Estimates from a network trained on simulations for known or invented materials (not first-principles results):

ML-r2SCAN+U run on FeMg6O8 (space group Fm-3m) finished: largest phonon band gap = 1 cm^-1
ML-r²SCAN run on LaSiO (space group R-3m) finished: largest phonon band gap = 16 cm^-1